Estimated by a model fitted to DFT

We ran estimated HSE06 on Re substituting for Hf paired with a single S atom replacing O at nearest-neighbour distance in polar orthorhombic HfO2 and found that its binding energy of the -4 complex is 1.13 eV.